Predictions of a model fitted to DFT for known or invented materials (not first-principles results):

1L-PdS2 on a Rh(111) electrode was studied in ML-r2SCAN+rVV10 with HSE06 band edges (remark: this method failed a lab check), where its electron barrier equals 0.80 eV. Within ML-r2SCAN with hybrid band edges, the interface between a-Ga2O3 and InAlAs2 (remark: a learned potential made the glass; this method failed a lab check) is found to have an electron barrier of -0.37 eV.